Estimates for ideal, clean interfaces

NaH(100)/Ba2ZrS4(001) | ML-estimated r2SCAN+rVV10 | work of separation (WoS): 0.32 J/m²
V(100)/SrMg2As2(0001) | ML-estimated r2SCAN+rVV10 (remark: this method failed a lab check: work of separation) | work of separation (WoS): 1.93 J/m²
V3B2(201)/Ag2SO4(011) | ML-estimated r2SCAN+rVV10 (remark: this method failed a lab check: work of separation) | work of separation (WoS): 2.08 J/m²
Au(100)/KNdS2(0001) | ML-estimated r2SCAN+rVV10 (remark: this method failed a lab check: work of separation) | work of separation (WoS): 0.43 J/m²